Surrogate-model predictions

Within ML-predicted HSE06, the H_i–Sn_Hf complex in monoclinic HfO2 (space group P21/c) (remark: shallow levels aren't counted) is found to have a charge-state transition level (-1/-3) referenced to the VBM of 4.81 eV.